Neural-network predictions for materials that may not exist (not calculations):

[ML-r²SCAN] GaLa3Na3P17 [R3m], at a temperature of 300 K: k_L (no isotope scattering) = 0.8 W m⁻¹ K⁻¹
[ML-r²SCAN] BiO4Ra [P2/c]: direction-averaged phonon thermal conductivity of the isotopically pure crystal at 300 K from the Boltzmann transport equation with r2SCAN = 2.4 W m⁻¹ K⁻¹
[ML-r²SCAN] Rb3KRe2N6 [Cmc21], temperature: 300: direction-averaged phonon thermal conductivity of the isotopically pure crystal at 300 K from the Boltzmann transport equation with r2SCAN = 1.0 W m⁻¹ K⁻¹
[ML-r2SCAN+rVV10] Ag2CdSnSeS3 [Cm]: direction-averaged phonon thermal conductivity of the isotopically pure crystal at 300 K from the Boltzmann transport equation with r2SCAN = 0.6 W m⁻¹ K⁻¹
[ML-r2SCAN+rVV10] Al7Na2P9Zn2 [P-1]: direction-averaged phonon thermal conductivity of the isotopically pure crystal at 300 K from the Boltzmann transport equation with r2SCAN = 2.7 W m⁻¹ K⁻¹
[ML-r2SCAN+U] Ba3FeMoO7 [I4mm], at a temperature of 300 K: k_L (no isotope scattering) = 4 W m⁻¹ K⁻¹
[ML-r²SCAN] PbHg2Se4 [C2/m]: direction-averaged phonon thermal conductivity of the isotopically pure crystal at 300 K from the Boltzmann transport equation with r2SCAN = 0.8 W m⁻¹ K⁻¹
[ML-r²SCAN] B8CdS16Sr3 [P222]: direction-averaged phonon thermal conductivity of the isotopically pure crystal at 300 K from the Boltzmann transport equation with r2SCAN = 1.4 W m⁻¹ K⁻¹